Estimated by a model fitted to DFT

{"compound": "zircon-type YVO4(110) with a Sr(001) overlayer", "method": "ML-estimated r2SCAN+rVV10", "remark": "this method failed a lab check: a work of adhesion's change between two substrates", "ideal work of separation [J m-2]": 1.08}
{"compound": "BaO-terminated cubic perovskite-type BaTiO3(001) with an Ir(001) overlayer", "method": "ML-estimated r2SCAN+rVV10", "remark": "this method failed a lab check: a work of adhesion's change between two substrates", "ideal work of separation [J m-2]": 1.05}
{"compound": "Cmcm SrSn(001) on P63/mmc LiO(10-10)", "method": "ML-estimated r2SCAN+rVV10", "remark": "this method failed a lab check: work of separation", "ideal work of separation [J m-2]": 0.7}
{"compound": "hexagonal CaIn2P2(0001) grown on orthorhombic Sr3GeO(100)", "method": "ML-estimated r2SCAN+rVV10", "ideal work of separation [J m-2]": 1.32}
{"compound": "Cmc21 Ge2ON2(110) on P-3m1 Tm2O2S(01-11)", "method": "ML-estimated r2SCAN+rVV10", "ideal work of separation [J m-2]": 1.47}
{"compound": "Tl(0001) on BaO-ended BaZrO3(001) (cubic perovskite structure)", "method": "ML-estimated r2SCAN+rVV10", "remark": "this method failed a lab check: a work of adhesion's change between two substrates", "ideal work of separation [J m-2]": 0.56}
{"compound": "monazite-type LaPO4(010) with a Pt(111) overlayer", "method": "ML-estimated r2SCAN+rVV10", "remark": "this method failed a lab check: a work of adhesion's change between two substrates", "ideal work of separation [J m-2]": 0.7}
{"compound": "P63/mmc Re(0001) on I4/mmm Ba2HfS4(001)", "method": "ML-estimated r2SCAN+rVV10", "remark": "this method failed a lab check: work of separation", "ideal work of separation [J m-2]": 1.46}
{"compound": "cubic Nb3Ge(111) grown on monoclinic NbSb2(10-1)", "method": "ML-estimated r2SCAN+rVV10", "ideal work of separation [J m-2]": 2.48}
{"compound": "hexagonal TiB2(10-12) grown on cubic Li2Se(110)", "method": "ML-estimated r2SCAN+rVV10", "remark": "this method failed a lab check: work of separation", "ideal work of separation [J m-2]": 1.23}
{"compound": "litharge-type PbO(001) with a CuZn(110) overlayer", "method": "ML-estimated r2SCAN+rVV10", "remark": "this method failed a lab check: a work of adhesion's change between two substrates", "ideal work of separation [J m-2]": 0.53}
{"compound": "M′-fergusonite-type YTaO4(−111) with an Al(111) overlayer", "method": "ML-estimated r2SCAN+rVV10", "remark": "this method failed a lab check: a work of adhesion's change between two substrates", "ideal work of separation [J m-2]": 0.9}